Estimates, from a fitted model

Each compound, then its ML-estimated atomic volume [Å³]
Ge3O13Sm5 is 14.35
EuFeSb2 is 24.5
La2S5Sn is 22.3
B5CeClO11 is 12.79
F3Li2MnO4Se is 11.76
NiV1.5P0.5O6 is 11.62
BaO8P2Si is 12.44
Ga3O5 [Pnma, no. 62] is 10.63
K5P3H10N3Cl4O2 is 16.75
Na3TaO5 is 13.44
Cr3Mn2Na2O12Sr2 is 12.00
AsMgRbS3 is 26.0
La3MoSe7 is 25.5
BaH6C2SeNO5 is 11.06
Co9O14Sr2 is 10.29
Li7S6V is 17.62
BrLaSe is 29.6
BaF3H2N3SSi is 13.46
As2Ba2H4O9 is 13.02
CuGeS2 [P21/c, no. 14] is 19.36
CoK2S2 is 25.9
Hg2O6SeZn is 14.69
Dy2MgSn2 is 25.9
Br3I4NaO24Sn6 is 16.91